{"compound": "Pb3TiO6", "space_group": "Cc", "method": "ML-r2SCAN, averaged at 300 K, over all directions", "average hole effective mass [m₀]": 2.29}
{"compound": "Br4 O4 Pb4 Si1", "space_group": "P21/c", "method": "ML-r2SCAN", "mh [m₀]": 3.6}